Approximate values from a learned model for possibly hypothetical materials (not simulated directly)

Calculations on NaZn2BiS4 in I-4 with ML-r2SCAN yield a modulus of rigidity (G) of 13.4 GPa.